formula & symmetry & functional & vibrational free energy (298 K) [meV/atom] \\
\hline
Tl2NiMnO6 & Ibca, orthorhombic & ML-r²SCAN+U & 29 \\
Rb2PtS2 & Immm & ML-r²SCAN+rVV10 & -37 \\
Co8RuSe8 & Fm-3m & ML-r2SCAN meta-GGA & -6 \\
Ca2Nb3O8 & C2/m, monoclinic & ML-r²SCAN+U & 38 \\
beta-InI3 & - & ML-r²SCAN+rVV10 & -86 \\
Ti2Fe2O7 & Fd-3m, cubic & ML-r²SCAN+U & 41 \\
SrSb4O11 & P6322, hexagonal & ML-r2SCAN meta-GGA & 49 \\
ordered MoSe1.5S0.5 & C2/m, monoclinic & ML-r²SCAN+rVV10 & 1 \\
Cs4Rb2CuSi2O8 & P-1, triclinic & ML-r2SCAN meta-GGA & 3 \\
MgCdCr4Se8 & F-43m, cubic & ML-r2SCAN meta-GGA & -18 \\
CuIrCl6 & P6/m, hexagonal & ML-r2SCAN meta-GGA & -19 \\
Cs2AcPuO6 & Fm-3m, cubic & ML-r²SCAN+U & -3 \\